In place of calculations or measurements, all entries below give a machine-learned model's estimate of what the named method would yield. Some random noise has been added.

Going by ML-estimated HSE06, the binding energy of the complex (neutral defects, energy released on pairing) for the (Mo_Zr + Ag_Zr) complex in baddeleyite (zirconium(IV) oxide) should be 2.38 eV.
The ML-estimated HSE06 E_bind (neutral defects, positive = bound) for a pair made of a sulfur interstitial and a manganese interstitial in zinc-blende GaAs (F-43m) is 1.1 eV.
Q: What is the ML-estimated HSE06 neutral-interstitial binding energy for the Ta interstitial attached to the dopant-decorated vacancy Ge3V in diamond cubic Si (Fd-3m)? A: 3.1 eV.
Within ML-estimated HSE06, the binding energy E_b for neutral pair from neutral constituents (positive = bound) for the (Va_W–Mo_W) defect complex in 2H-tungsten diselenide comes to about 0.12 eV.
In this work, the binding energy (neutral pair relative to its separate neutral parts, positive if bound) for ML WSe2 containing an adsorbed Fe atom and the Si-on-Se substitution as nearest neighbours at the ML-estimated HSE06 level is 1.66 eV.
The ML-estimated HSE06 number for the E_bind (> 0 is attractive) for neutral defects of a pair made of an arsenic substitutional and a bromine substitutional in diamond-cubic Ge is 1.29 eV.
